Values estimated by a neural network for materials that may not exist.

Crystal & Symmetry & Theory & Result \\
\hline
NiRhGe$_2$ & No. 11 & ML-r2SCAN & plasma energy ħω_p 3.88 eV \\
SrMn4Pt4 & C2/m & an ML model of the bands' velocities (r²SCAN, with PBEsol's spin-orbit correction) & intraband plasma energy at the r2SCAN level 2.61 eV \\
YSc$_3$Zr$_2$ & No. 63 & ML-r2SCAN & plasma energy ħω_p 2.35 eV \\
Sr$_3$Pd$_2$Cu & No. 164 & ML-r2SCAN & plasma energy ħω_p 3.74 eV \\
Nd$_2$Ni$_2$Sn & No. 71 & ML-r2SCAN & plasma energy ħω_p 3.23 eV \\
Ca2Zn & C2/m & ML-r2SCAN & plasma energy ħω_p 3.67 eV \\
Y$_4$As$_3$ & No. 220 & ML-r²SCAN, from the Fermi surface & average plasma frequency 2.05 eV \\
Mg$_3$Li$_5$ & No. 123 & ML-r2SCAN & plasma energy ħω_p 6.78 eV \\